# Values estimated by a neural network for materials that may not exist

ML-r2SCAN run on Sr8Zn3Ni2AsAu6 [P-6], Zn and Au on each other's sites, charge: 0 finished: energy to exchange two nearby atoms = 0.34 eV
ML-r2SCAN+U run on monoclinic Ca2AlWO6 (calcium aluminum tungsten oxide) [P2_1/c] finished: electron effective mass = 2.20 m_e
ML-r2SCAN+rVV10 run on tetragonal Rb2BeSnSe4 (rubidium beryllium tin selenide) [I-42m] finished: bulk modulus = 27.8 GPa
ML-r2SCAN run on MnCoSiPt [I-4m2] finished: shear modulus = 70 GPa
ML-r2SCAN run on body-centered tetragonal indium, Zr at infinite dilution finished: heat of solution from its element = -0.50 eV
ML-r2SCAN with hybrid band edges run on amorphous Al0.7Ge0.3O1.65 on GaN (remark: a learned potential made the glass; this method failed a lab check) finished: electron barrier = 2.01 eV
ML-r2SCAN run on F impurity in Ta at T = 450 K finished: free energy of segregation to grain boundaries = -1.48 eV
an ML model of a dielectric-dependent hybrid with spin–orbit coupling run on PbSnO3/Ba0.5Pb0.5SnO3, coherently strained to (001)-oriented PbSn0.5Ti0.5O3 (remark: this method failed a lab check) finished: hole barrier from the first layer into the second = 0.49 eV
ML-r2SCAN+rVV10 with HSE06 band edges run on R-3c Ga2O3(01-12) on Cmc21 Si2N2O(110) finished: valence offset (film less substrate) = -0.97 eV
ML-r2SCAN run on a-Ge55As19Te26 (at.%) (remark: a learned potential made the glass) finished: static dielectric constant = 26.0
ML-r2SCAN run on Au [Fm-3m], dilute Ca solute finished: heat of solution from its element = -2.10 eV
ML-r2SCAN run on cubic intermetallic Hf6NiPd [Pm-3] finished: predicted band gap = 0.00 eV
ML-r2SCAN run on a-Ta0.46Si0.32Al0.22O1.31N0.54 (remark: a learned potential made the glass) finished: formation energy = -2.33 eV/atom
ML-r2SCAN+rVV10 run on monoclinic K6Sr2Tl2ZnSb5 [C2/m] (remark: without LO-TO splitting) finished: highest zone-center phonon = 193 cm-1
ML-r2SCAN with HSE06 band edges run on rhombohedral Ba4CaZn9O14 (barium calcium zinc oxide) [R-3], calcium interstitial (Ca_i), at the allowed chemical potentials that minimize its formation energy (remark: further charges may be stable) finished: formation energy with Fermi level in mid gap = 2.03 eV
ML-r2SCAN run on monoclinic Sc2TiCaN4 (scandium titanium calcium nitride) [P2/m] finished: plasma frequency = 1.53 eV